Approximate values from a learned model for real and hypothetical materials (not calculations).

Formula & Symmetry & Case & Theory & Remark & Result \\
\hline
Cd1 Mn1 Te2 & I-42d, #122 & antisite cadmium on the tellurium sublattice & ML-HSE06 hybrid DFT & further charges may be stable & (−1/0) defect level above the top of the valence band 1.87 eV \\
F11 Hg1 Nb2 & Ibam, #72 & - & ML-r2SCAN meta-GGA & - & bare plasma frequency ω$_{pl}$ 0.72 eV \\
In3GaSb4 & P-43m & interstitial H & an ML model of the study of a defect (r2SCAN+rVV10, against HSE06's band edges) & further charges may be stable & E$_{form}$ (mid-gap Fermi level, growth conditions favoring the defect) 1.73 eV \\
monolayer PtTe2 on TiSe2 & - & - & ML-r2SCAN+rVV10 with HSE06 band edges & this method failed a lab check & n-type barrier height 0.98 eV \\